formula & method & remark & density [g/cm³] \\
\hline
Ti60Ta27Nb13 metallic glass & ML-r2SCAN & a learned potential made the glass & 8.36 \\
amorphous Cu67Co33 & ML-r2SCAN & a learned potential made the glass & 8.89 \\
amorphous 78.1SiO2-17.7GeO2-4.2P2O5 (mol%) & ML-r2SCAN+rVV10 & a learned potential made the glass & 2.50 \\
amorphous La53Hf39Si8 oxide & ML-r2SCAN+rVV10 & a learned potential made the glass & 7.14 \\
amorphous Hf41Si38Y21 oxide & ML-r2SCAN+rVV10 & a learned potential made the glass & 5.87 \\
amorphous La41Hf21Ta20Te18 oxide & ML-r2SCAN+rVV10 & a learned potential made the glass & 6.99 \\
Ti51Ta36P13 metallic glass & ML-r2SCAN & a learned potential made the glass & 9.16 \\
a-Ge24Si76 & ML-r2SCAN+rVV10 & a learned potential made the glass & 4.02 \\